Neither calculated nor measured, every value below is a machine-learned model's estimate of what the named method would find. Some random noise has been added.

Our estimated HSE06 estimate of the E_bind (neutral pair from neutral constituents, isolated defects minus complex) for fluorine on a lattice site complexed with cadmium on a lattice site in diamond-cubic germanium (Fd-3m) is 1.9 eV.
For a single molybdenum interstitial added to the vacancy-centred SbV cluster in diamond cubic Si (Fd-3m), we find the estimated HSE06 attachment energy (one extra neutral interstitial joining a neutral cluster, positive if bound) to be about 2.9 eV.
According to estimated r2SCAN, the relaxed work of separation (cost per unit area of detaching the film, with the impurity on the more favourable face) for Ti-ended Ti<sub>2</sub>SnC(0001) coated with TiAl(101), with 10.9 nitrogen atoms per square nanometre at the boundary (remark: not checked against measurements) equals 4.34 J/m².
This section concerns the F–Co complex (Fᵢ–Co_Sr) in tetragonal strontium titanate, whose binding energy (positive if they attract) (between neutral defects) in estimated HSE06 is about 4.4 eV.
Our estimated HSE06 estimate of the pairing energy (positive = bound) for neutral defects for a vacancy of Te next to Ni on Zn's site in ZnTe (F-43m) is 0.9 eV.
For the pair binding energy (neutral defects, positive means attraction) for Ru on W's site next to interstitial N in 2H-WS2 (P63/mmc), the estimated HSE06 value is 0.8 eV.
Method: estimated r2SCAN; property: segregation energy per dopant atom; structure: an extra fluorine atom between lattice sites at the interface of Si(001) with an overlayer of a-ScTaO<sub>4</sub> (remark: an idealized interface; a learned potential made the glass); value: -2.9 eV.
Using estimated HSE06, we find that the binding energy (positive if they attract) (between neutral defects) for interstitial Pt next to interstitial Ru in zinc-blende SiGe (F-43m, an ordered alloy) is 1.1 eV.
